Estimates, from a fitted model

For each compound: ML-estimated static dielectric constant; ML-estimated volume per atom [Å³]; ML-estimated microhardness [HV]; ML-estimated bulk modulus [GPa]; ML-estimated Young modulus [gigapascals]
Ba2CaGe2O7 | 10, 16.41, 502, 81, 100
lanthanum zinc tin phosphide (LaZn$_4$SnP$_5$) | 20, 20.6, 487, 69, 110
NiHO | 11, 7.85, 528, 112, 130
Ba2NdNbS6 | 37, 25.1, 282, 64, 69
Y3Pr5O12 | 20, 15.61, 754, 143, 150
SrErTiNbO$_7$ | 45, 12.66, 846, 138, 190
Te$_{0.99}$S$_{0.01}$ | 39, 34.1, 73, 19.3, 42
InH2SeNO7 | 7.0, 12.24, 139, 26.8, 35
PbTi0.36Hf0.64O3 | 230, 13.64, 536, 105, 120
CaAg2P4O12 | 7.6, 13.10, 414, 62, 67
PrScTe3 | 22, 30.2, 214, 51, 66
Ca$_8$Sb$_4$H$_2$O | 19, 24.6, 340, 45.7, 73
praseodymium neodymium vanadium oxide (Pr$_{0.85}$Nd$_{0.15}$VO$_4$) | 13, 14.56, 561, 110, 110
R3m Tl3PS3 | 24, 26.1, 50, 21.2, 16
CaGe$_2$(BO$_4$)$_2$ | 8.0, 10.99, 834, 103, 150
MgPt2CuO6 | 11, 10.70, 1032, 184, 180
Sr$_2$LaSbO$_6$ | 18, 14.91, 666, 127, 150
Sr2EuSbO6 | 18, 14.25, 889, 134, 160
manganese tantalum sulfide (Mn$_4$Ta$_2$S$_9$) | 21, 19.36, 269, 55, 74
strontium tantalum niobium oxide (Sr$_5$Ta$_{2.93}$Nb$_{1.07}$O$_{15}$) | 34, 13.37, 770, 128, 170
lead tin titanium oxide (PbSn$_{0.14}$Ti$_{0.86}$O$_3$) | 150, 12.94, 470, 79, 110
strontium zirconium titanium oxide (SrZr$_{0.6}$Ti$_{0.4}$O$_3$) | 77, 13.01, 988, 153, 240
Br$_{0.9}$Cl$_{0.1}$ | 4.6, 32.8, 42.6, 8.2, 12
NaCo3Br7 | 5.9, 26.2, 114, 16.2, 21